formula, symmetry, system, theory, result
"non-crystalline Al-Ga-Sr-O-N (cation ratio Al:Ga:Sr = 66:27:7, N/(N+O) = 0.08)", -, -, an ML model of a learned potential, density 3.44 g/cm³
W, -, isolated Cu impurity, ML-r²SCAN, heat of solution from its element 1.63 eV
orthorhombic ordered Zr0.5Ti0.5O2, "Cmmm, no. 65", "neutral missing O atom, O-rich chemical potentials", ML-HSE, defect formation energy 5.67 eV
cubic GaN (110) on a Ga2AsP (001) [zincblende (100)] substrate, -, -, ML-r2SCAN+rVV10 with HSE06 band edges, valence offset (film less substrate) -1.28 eV
monoclinic HfPaAl3Ni6, "C2/m, no. 12", -, "ML-r2SCAN, from the Fermi surface", mean plasma frequency 2.96 eV
BaPdBi, P-6m2, (0001) surface, ML-r2SCAN+rVV10, surface energy 0.87 J/m2
triclinic Al4Zn4Se5O5, "P-1, no. 2", -, ML-r²SCAN, energy of formation -1.82 eV/atom
monolayer WSSe (S side down) on Cu(111), -, -, ML-r2SCAN+rVV10, unrelaxed work of separation 0.84 J/m²